Note: every value here is a machine-learned estimate of the named method's result; none was calculated or measured. Some random noise has been added.

If you need the relaxed work of separation (impurity left on the energetically preferred surface) for potassium(110) on FeB-structured titanium monosilicide (001) with nitrogen at a coverage of 0.71 ML where the two meet (remark: not checked against measurements), ML-r2SCAN gives 0.8 J/m2.
Checked the ML-r2SCAN interface segregation energy (lowest-energy interface site minus semiconductor bulk site) for an interface between vanadium dihydride (relaxed from COD 1538936) and silicon(001) containing selenium occupying one Si site (remark: an idealized interface) and got -2.3 eV.
If you need the segregation energy for one nitrogen atom in place of a host Si atom at the interface that silicon(001) forms with amorphous Hf0.6Mg0.4O1.6 (remark: an idealized interface; a learned potential made the glass), ML-r2SCAN gives -1.2 eV.
For a single scandium interstitial at the interface that silicon(111) forms with gallium (remark: an idealized interface), the minimum segregation energy (interface minus semiconductor interior, at the most favourable site) at the ML-r2SCAN level of theory is about -2.4 eV.
Our ML-HSE06 estimate of the binding energy for neutral defects (positive = bound) for Cu on Si's site next to interstitial Ni in diamond cubic Si (Fd-3m) is 1.4 eV.
The ML-HSE06 functional places the interstitial binding energy (relative to the existing neutral cluster and a distant neutral interstitial, positive if bound) for interstitial tungsten trapped by a monovacancy with one Te substituted in its first shell in diamond cubic Si (Fd3̄m) at 3.4 eV.
Evaluating the dopant segregation energy for TaNi2Ga (relaxed from COD 1522471) on silicon(110) with a substitutional nitrogen atom at the interface (remark: an idealized interface) with ML-r2SCAN gives -2.7 eV.
With ML-r2SCAN, the solute segregation energy (energy with the dopant at its preferred interface site less that with it in the semiconductor) for interstitial boron where europium meets germanium(001) (remark: an idealized interface) is -3.7 eV.
System: the Si–Bi complex (Si_Ga–Bi_P) in zincblende GaP (F-43m); functional: ML-HSE06; pair binding energy (positive = bound) for neutral defects: 0.3 eV.
Next is the C–In complex (C(O)–In(Zn)) in ZnO (zinc oxide), where ML-HSE06 puts the binding energy (positive means attraction) for neutral pair from neutral constituents at 1.62 eV.
For Zn on Ge's site next to interstitial W in zinc-blende SiGe (F-43m, an ordered alloy), we find the ML-HSE06 binding energy (positive if they attract) (between neutral defects) to be 1.9 eV.
